According to ML-r2SCAN+rVV10, rock-salt potassium fluoride (100)/rhombohedral Ba2NF(01-12), coincidence cell 3 (remark: this method failed a lab check) has a work of separation W_sep of 0.35 J m-2.

At the ML-r2SCAN level, the HfSc2MgS6 (01-15) surface [R3] shows an ionization potential (IP) of 6.40 eV.

According to ML-r2SCAN, a Ru2Si contact to germanium(001) has an interface energy E_int of 0.80 J m-2.

At the ML-r2SCAN+U level, ordered Na0.5Li0.5NiF3 [R3] (remark: without LO-TO splitting) shows a maximum zone-center phonon frequency (no LO-TO splitting) of 501 cm^-1.